Properties predicted by machine learning (not calculations):

Within ML-r2SCAN+rVV10, Fe(110) on Si2N2O(010) (sinoite structure) (remark: this method failed a lab check) is found to have an interfacial work of separation of 2.71 J/m². Within ML-r2SCAN+rVV10, Sb (0001)/rock salt-type NbN (001) (remark: this method failed a lab check) is found to have an interfacial work of separation of 0.90 J/m². Al<sub>3</sub>Sc (111)/TiAl-ended antiperovskite-type Ti<sub>3</sub>AlC (111) was studied in ML-r2SCAN+rVV10 (remark: this method failed a lab check), where its interfacial work of separation equals 3.47 J/m². Within ML-r2SCAN+rVV10, Tl (0001)/MnP-type PtSi (210) (remark: this method failed a lab check) is found to have an interfacial work of separation of 1.43 J/m². Hf(0001) on RhSi(001) (FeSi structure) was studied in ML-r2SCAN+rVV10 (remark: this method failed a lab check), where its interfacial work of separation equals 4.15 J/m². Al3Sc(111) on MgGa2O4(001) (spinel structure) was studied in ML-r2SCAN+rVV10 (remark: this method failed a lab check), where its interfacial work of separation equals 0.97 J/m². Within ML-r2SCAN+rVV10, Sr (001)/scheelite-type LiYF<sub>4</sub> (101) (remark: this method failed a lab check) is found to have an interfacial work of separation of 0.52 J/m². CuPd (110)/anti-anatase-type Mo<sub>2</sub>N (101) was studied in ML-r2SCAN+rVV10 (remark: this method failed a lab check), where its interfacial work of separation equals 3.21 J/m². Within ML-r2SCAN+rVV10, Tl (0001)/lithium niobate-type LiTaO<sub>3</sub> (10−10) (remark: this method failed a lab check) is found to have an interfacial work of separation of 0.39 J/m². Rh (001)/rhenium diboride-type ReB<sub>2</sub> (10−10) was studied in ML-r2SCAN+rVV10 (remark: this method failed a lab check), where its interfacial work of separation equals 5.51 J/m². Within ML-r2SCAN+rVV10, Al (001)/molybdenum disilicide-type WSi<sub>2</sub> (101) (remark: this method failed a lab check) is found to have an interfacial work of separation of 2.47 J/m². V(110) on Re-ended ReB2(0001) (rhenium diboride structure) was studied in ML-r2SCAN+rVV10 (remark: this method failed a lab check), where its interfacial work of separation equals 5.87 J/m². NiAl(110) on MoN(0001) (δ-MoN structure) was studied in ML-r2SCAN+rVV10 (remark: this method failed a lab check), where its interfacial work of separation equals 3.00 J/m². Within ML-r2SCAN+rVV10, Cr (110)/wurtzite-type AlN (10−10) (remark: this method failed a lab check) is found to have an interfacial work of separation of 2.84 J/m². Tl (0001)/Ca-ended orthorhombic perovskite-type CaTiO<sub>3</sub> (010) was studied in ML-r2SCAN+rVV10 (remark: this method failed a lab check), where its interfacial work of separation equals 0.55 J/m². Pb(111) on Zr-ended SrZrO3(101) (orthorhombic perovskite structure) was studied in ML-r2SCAN+rVV10 (remark: this method failed a lab check), where its interfacial work of separation equals 0.58 J/m². Pb(001) on S-ended Ti2SC(0001) (211 MAX structure) was studied in ML-r2SCAN+rVV10 (remark: this method failed a lab check), where its interfacial work of separation equals 0.99 J/m². Ag (001)/trigonal boria-type B<sub>2</sub>O<sub>3</sub> (01−11) was studied in ML-r2SCAN+rVV10 (remark: this method failed a lab check), where its interfacial work of separation equals 0.33 J/m². Within ML-r2SCAN+rVV10, Nb(110) on TiSi2(010) (C54 structure) (remark: this method failed a lab check) is found to have an interfacial work of separation of 4.09 J/m². Pb (111)/CrB-type TaB (111) was studied in ML-r2SCAN+rVV10 (remark: this method failed a lab check), where its interfacial work of separation equals 1.82 J/m². Within ML-r2SCAN+rVV10, Cd(0001) on Pd2Si(11−21) (Fe2P structure) (remark: this method failed a lab check) is found to have an interfacial work of separation of 1.76 J/m². Within ML-r2SCAN+rVV10, AgMg (110)/orthorhombic perovskite-type LaScO<sub>3</sub> (010) (remark: this method failed a lab check) is found to have an interfacial work of separation of 1.56 J/m². Within ML-r2SCAN+rVV10, Au(001) on GaPO4(01−12) (berlinite structure) (remark: this method failed a lab check) is found to have an interfacial work of separation of 0.59 J/m². Pb (111)/C-ended tungsten carbide-type WC (0001) was studied in ML-r2SCAN+rVV10 (remark: this method failed a lab check), where its interfacial work of separation equals 2.27 J/m².